Machine-learning estimates, not calculations

* NbRu(101) (P4/mmm) grown on GaN(100) (F-43m): ML-predicted r2SCAN+rVV10 (remark: this method failed a lab check: work of separation) work of separation (WoS) 5.02 J/m^2
* Y2BiO2(103) (I4/mmm) grown on NiGe(101) (Pnma): ML-predicted r2SCAN+rVV10 work of separation (WoS) 1.51 J/m^2
* Ni2In3(0001) (P-3m1) grown on Ir(100) (Fm-3m): ML-predicted r2SCAN+rVV10 work of separation (WoS) 3.46 J/m^2
* Fe3Si(111) (Fm-3m) grown on WN(0001) (P-6m2): ML-predicted r2SCAN+rVV10 work of separation (WoS) 5.4 J/m^2
* Fm-3m Ni(100) on Cmcm VB(001): ML-predicted r2SCAN+rVV10 work of separation (WoS) 5.04 J/m^2
* PtSe2(0001) (P-3m1) grown on MgAl2Se4(0001) (R-3m): ML-predicted r2SCAN+rVV10 (remark: this method failed a lab check: work of separation) work of separation (WoS) 0.31 J/m^2
* Ce(111) on Ti-ended Ti2AlN(0001) (211 MAX structure): ML-predicted r2SCAN+rVV10 (remark: this method has passed no lab check, and failed one on pairs that react) interfacial cleavage energy 3.06 J/m^2
* GaP(100) (F-43m) grown on CaHBr(001) (P4/nmm): ML-predicted r2SCAN+rVV10 work of separation (WoS) 0.34 J/m^2
* Ru7B3(10-10) (P63mc) grown on Bi(01-12) (R-3m): ML-predicted r2SCAN+rVV10 work of separation (WoS) 2.52 J/m^2
* I4/mmm TiGa3(001) on P-3m1 AgScSe2(10-12): ML-predicted r2SCAN+rVV10 (remark: this method failed a lab check: work of separation) work of separation (WoS) 1.67 J/m^2
* Ti6Ge5(010) (Ibam) grown on Na3OCl(110) (Pm-3m): ML-predicted r2SCAN+rVV10 (remark: this method failed a lab check: work of separation) work of separation (WoS) 1.8 J/m^2
* FeNi(001) (P4/mmm) grown on CaWO4(001) (I41/a): ML-predicted r2SCAN+rVV10 (remark: this method failed a lab check: work of separation) work of separation (WoS) 1.63 J/m^2
* F-43m InP(110) on Cc Cu2GeS3(010): ML-predicted r2SCAN+rVV10 work of separation (WoS) 0.74 J/m^2
* B13C2(01-12) (R-3m) grown on Pt2B(10-10) (P63/mmc): ML-predicted r2SCAN+rVV10 work of separation (WoS) 3.7 J/m^2
* TiGa3(001) (I4/mmm) grown on TaSi2(10-10) (P6422): ML-predicted r2SCAN+rVV10 work of separation (WoS) 3.21 J/m^2
* Cmcm BaZnOS(011) on Pnma BiCuS2(100): ML-predicted r2SCAN+rVV10 work of separation (WoS) 0.81 J/m^2
* Ni3P(110) (I-4) grown on AlP(110) (F-43m): ML-predicted r2SCAN+rVV10 (remark: this method failed a lab check: work of separation) work of separation (WoS) 1.6 J/m^2
* CoSi2(110) (Fm-3m) grown on Fe4N(111) (Pm-3m): ML-predicted r2SCAN+rVV10 work of separation (WoS) 4.44 J/m^2
* Cr3C(011) (Pnma) grown on Na(100) (Im-3m): ML-predicted r2SCAN+rVV10 work of separation (WoS) 1.57 J/m^2
* P63/mmc Nb2AlC(0001) on I41/amd CaCrO4(110): ML-predicted r2SCAN+rVV10 (remark: this method failed a lab check: work of separation) work of separation (WoS) 3.04 J/m^2
* P4/nmm ZrSiS(001) on Fm-3m Pd(110): ML-predicted r2SCAN+rVV10 work of separation (WoS) 2.04 J/m^2
* La(111)/Ti-terminated 211 MAX-structured Ti2GaC(0001): ML-predicted r2SCAN+rVV10 (remark: this method has passed no lab check, and failed one on pairs that react) interfacial cleavage energy 2.76 J/m^2
* Pmmn RuB2(110) on F-43m GaN(110): ML-predicted r2SCAN+rVV10 (remark: this method failed a lab check: work of separation) work of separation (WoS) 2.76 J/m^2
* I4/mmm TiGa3(101) on Fd-3m Bi2Ir2O7(111): ML-predicted r2SCAN+rVV10 work of separation (WoS) 2.91 J/m^2